A fitted model's guesses for possibly hypothetical materials:

With ML-r²SCAN+rVV10 with HSE06 band edges, we obtain for the cubic SnTe (110)/rock-salt LuN (100) interface a barrier height for holes going from the film to the substrate of 0.71 eV.